Q: What does ML-r2SCAN meta-GGA give for the crystalline TiAlN<sub>2</sub>–alumina interface, interfacial oxygen 4.5 nm⁻² (remark: a learned potential made the glass; this method failed a lab check)?
A: The EWF is 5.18 eV.

Task: estimate the ML-r2SCAN+rVV10 result for thallium gallium diselenide (#119) (temperature: 300 K).
Answer: phonon thermal conductivity of the isotopically pure crystal 0.90 W/mK

Task: estimate the ML-r2SCAN meta-GGA result for the (30-1) surface of Ag2RuNbO6 (C2).
Answer: surface energy per unit area 0.81 J/m^2

Q: What does ML-HSE06 hybrid DFT give for Co1 Mn1 Si2 (#123)?
A: The predicted VBM–CBM gap is 0.00 eV.